Machine-learning estimates, not calculations

hexagonal La(0001) on antifluorite Li2O(111) by surrogate r2SCAN+rVV10 (remark: this method failed a lab check: work of separation) → work of separation 0.48 J/m²
rhombohedral KNdTe2(0001) on rhombohedral RbLuS2(0001) by surrogate r2SCAN+rVV10 → work of separation 0.76 J/m²
Ag(001) on Sn-ended CaSnO3(010) (orthorhombic perovskite structure) by surrogate r2SCAN+rVV10 (remark: this method failed a lab check: a work of adhesion's change between two substrates) → work of separation 1.22 J/m²
I4/mmm MoSi2(110) on P3121 BeF2(10-10) by surrogate r2SCAN+rVV10 (remark: this method failed a lab check: work of separation) → work of separation 0.63 J/m²
orthorhombic In4Se3(010) on rock-salt MgO(100) by surrogate r2SCAN+rVV10 → work of separation 0.25 J/m²
cubic GaSb(110) on tetragonal HfO2(001) by surrogate r2SCAN+rVV10 → work of separation 0.28 J/m²
Zn(0001)/NbC(001) interface by surrogate r2SCAN+rVV10 (remark: this method has passed no lab check, and failed one on pairs that react) → work of separation 1.5 J/m²
Zr(0001)/MoSi2(110) interface by surrogate r2SCAN+rVV10 (remark: this method has passed no lab check, and failed one on pairs that react) → work of separation 3.99 J/m²